Estimates, from a fitted model

# ML-estimated bandgap [eV]; ML-estimated enthalpy of formation [eV/atom]; ML-estimated Debye temperature [K]
CrScEr$_{3}$LiS$_{8}$: 1.49 -1.95 299
zinc silicide Zn$_{2}$Si: 0.90 -0.06 413
In0.8NaO8W2Yb0.2: 3.88 -2.29 334
Cu$_{2}$Cd$_{0.97}$Mg$_{0.03}$SnS$_{4}$: 1.39 -0.54 270
europium aluminum sulfide Eu$_{3}$AlS$_{6}$: 1.66 -1.99 268
PbSe0.01O0.99: 2.19 -1.13 161
HgCaGeS$_{4}$: 2.89 -0.95 232
terbium indium telluride TbInTe$_{3}$: 0.89 -1.00 163
Sn$_{0.19}$Ge$_{0.81}$Se: 1.02 -0.31 207
ClSeV: 1.36 -1.22 223
SrCuI$_{4}$O$_{12}$: 2.50 -0.80 254
trigonal strontium arsenide (Sr$_{3}$As$_{2}$) (P-3m1): 1.22 -1.24 224
PbNCl: 2.84 -0.34 166
H2TiGeO5: 3.98 -2.07 539
cesium potassium holmium sulfide Cs$_{0.2}$K$_{0.8}$HoS$_{2}$: 3.84 -2.15 279
Cu$_{2}$PbO$_{1.92}$Se$_{0.08}$: 1.72 -0.79 207
orthorhombic barium thallium vanadium selenide BaTlVSe$_{4}$ (Pnma): 1.20 -1.09 149
sodium silver selenide Na$_{4}$Ag$_{2}$Se$_{3}$: 2.02 -0.90 215
SrSi$_{0.2}$Ge$_{0.8}$SeO$_{6}$: 4.71 -1.96 459
Ge$_{0.8}$Sn$_{0.2}$O$_{2}$: 4.28 -1.96 661
aluminum lanthanum ruthenium oxide Al$_{3.7}$La$_{0.3}$Ru$_{3}$O$_{12}$: 0.92 -2.32 655
P63/m BFe2O12Sb3: 2.64 -1.76 428
chromium tin telluride CrSnTe$_{3}$: 0.20 -0.31 181
AlTb$_{4}$SbS$_{9}$: 2.22 -1.81 283
Na2Hg3Te4: 1.19 -0.45 120
barium praseodymium silver sulfide BaPrAgS$_{3}$: 2.45 -1.87 248
europium zirconium thallium selenide EuZrTl$_{2}$Se$_{4}$: 1.21 -1.32 163
potassium europium tin oxide KEuSnO$_{4}$: 3.35 -2.58 368
K2TiCu2Se4: 1.73 -1.04 215
Mn$_{3}$Sb$_{3}$O$_{10}$: 2.63 -1.84 492
cesium aluminum silicide Cs$_{4}$Al$_{4}$Si$_{19}$: 1.23 -0.10 381
Bi$_{2}$Ca$_{2}$Se$_{3}$O$_{2}$: 1.13 -1.58 201